Predictions of a model fitted to DFT for materials that may not exist

AuNb₉PtTa₅ [P3m1, trigonal] by ML-r2SCAN -> shear modulus 73 GPa
BaIrSi [P4/nmm, tetragonal] by ML-r2SCAN+rVV10 -> shear modulus 25 GPa